Estimated by a model fitted to DFT

A nearest-neighbor pair of a Ti_Hf substitution and Be on the Si site in hafnon, HfSiO4 was studied in ML-HSE06 (remark: shallow levels aren't counted), where its transition level above valence band (-3/-4) equals 7.22 eV.
A complex of a single B vacancy and the Zr_B substitutional defect at nearest-neighbour separation in cubic BN was studied in ML-predicted HSE06, where its energy released by the reaction Zr_B(+1) + v_B(-2) → Zr_B–v_B(-1) equals 3.43 eV.